All results below come from a machine-learned surrogate that estimates what the named method would give; none is a calculation or measurement. Some random noise has been added.

The predicted film-substrate work of separation (including relaxation, with the impurity remaining on the surface where it is more stable) for SrO-terminated strontium titanate (001) (cubic perovskite type) coated with cobalt(0001), with titanium at an areal density of 4.0 nm^-2 at the boundary (remark: not checked against measurements), using estimated r2SCAN, is 1.6 J m-2.
Turning to lanthanum(111) on tantalum carbide (110) (rock salt type) with 7.1e14 boron atoms per square centimetre trapped beneath the film (remark: not checked against measurements), the estimated r2SCAN relaxed separation energy per unit area amounts to 3.2 J m-2.
At the estimated r2SCAN+rVV10 level, the relaxed adhesion energy (work per area to split the interface, minimized over which surface keeps the impurity) for indium tantalate (-111) (wolframite type) covered first with boron at an areal density of 3.5 nm^-2 and then with platinum(111) (remark: this method failed a lab check: a work of adhesion's change between two substrates) is about 1.7 J m-2.
Based on estimated r2SCAN+rVV10, the work of separation for the interface between ruthenium(0001) and barium sulfate (100) (baryte type) containing sulfur at an areal density of 7.8 nm^-2 (remark: this method failed a lab check: a work of adhesion's change between two substrates) is estimated at 0.44 J m-2.
According to estimated r2SCAN, the relaxed work of separation (cost per unit area of detaching the film, with the impurity on the more favourable face) for the cobalt(0001)/barium oxide (001) (rock salt type) interface with hydrogen at a coverage of 0.20 ML (remark: not checked against measurements) equals 0.8 J m-2.
For a system consisting of an interface holding fluorine at an areal density of 6.9 nm^-2 between scandium(0001) and vanadium monoboride (111) (CrB type) (remark: not checked against measurements), the estimated r2SCAN relaxed work of separation is about 2.6 J m-2.
What does estimated r2SCAN give for the impurity-modified work of separation of a film of CuAu(101) on hafnium oxide (101) (tetragonal zirconia structure) with 1.0e15 sulfur atoms per square centimetre at the interface (remark: not checked against measurements)? about 0.16 J m-2.
Estimated r2SCAN relaxed interfacial work of separation for a layer of Al3Sc(111) on a substrate of zirconium carbide (001) (rock salt type) with 0.55 ML of zirconium sandwiched between them (remark: not checked against measurements): 2.78 J m-2.
The estimated r2SCAN functional places the film-substrate work of separation (including relaxation, with the impurity remaining on the surface where it is more stable) for platinum(111)/O-terminated PtCoO2(0001) (delafossite type) with 1.0e15 sulfur atoms per square centimetre between film and substrate (remark: not checked against measurements) at 0.2 J m-2.
